Ca₂H₂Os in I4/mmm, tetragonal, (103) surface plane by ML-r²SCAN => r2SCAN-calculated sulfur adsorption energy ΔE_S -2.80 eV
Ag₄AuZn₅ in P4/mmm, tetragonal, (001) surface plane by an ML model of the study of adsorption in HSE06+D4 (starting from r2SCAN's structures) => OH adsorption energy (HSE06+D4) -0.14 eV
Al₆GeTi₃ in Cmmm, orthorhombic, (021) surface plane by an ML model of the study of adsorption in HSE06+D4 (starting from r2SCAN's structures) => E_ads(S) from HSE06+D4 -2.63 eV
Fe₆GaTi in P4/mmm, tetragonal, (001) surface plane by ML-BEEF-vdW, on RPBE's structures => ΔE_ads of N* (DFT, BEEF-vdW) -1.48 eV
Ca₇RaSe₄Te₄ in Aea2, orthorhombic, (100) surface plane by ML-RPBE => RPBE adsorption energy of OH 0.49 eV
BaPt2Mg in Pmmn, (001) surface by ML-RPBE => C adsorption energy (RPBE) 3.76 eV
RbTa8N4Se8 in R3m, (0001) surface by an ML model of the study of adsorption in HSE06+D4 (starting from r2SCAN's structures) => E_ads(O) from HSE06+D4 2.39 eV
LaMgS₂ in P6/mmm, hexagonal, (30-31) surface plane by an ML model of the study of adsorption in HSE06+D4 (starting from r2SCAN's structures) => E_ads(S) from HSE06+D4 -2.35 eV